Estimated by a model fitted to DFT

{"formula": "TlF3(101) deposited on NaYS2(0001)", "xc": "estimated r²SCAN+rVV10", "W_sep [J m⁻²]": 1.31}
{"formula": "W2B(101) deposited on BaAg5(10-10)", "xc": "estimated r²SCAN+rVV10", "W_sep [J m⁻²]": 2.65}
{"formula": "Pd(111) deposited on ZrTe2(0001)", "xc": "estimated r²SCAN+rVV10", "W_sep [J m⁻²]": 1.37}
{"formula": "Ir(100) deposited on BeS(100)", "xc": "estimated r²SCAN+rVV10", "remark": "this method failed a lab check: work of separation", "W_sep [J m⁻²]": 2.09}
{"formula": "TiO(20-1) deposited on NdMg2(110)", "xc": "estimated r²SCAN+rVV10", "W_sep [J m⁻²]": 1.97}
{"formula": "Zr5Te6(11-20) deposited on CdUO4(010)", "xc": "estimated r²SCAN+rVV10", "remark": "this method failed a lab check: work of separation", "W_sep [J m⁻²]": 1.91}
{"formula": "Ca(110) deposited on ScAl3(110)", "xc": "estimated r²SCAN+rVV10", "W_sep [J m⁻²]": 1.85}
{"formula": "SrNbO3(010) deposited on SrO(100)", "xc": "estimated r²SCAN+rVV10", "remark": "this method failed a lab check: work of separation", "W_sep [J m⁻²]": 1.48}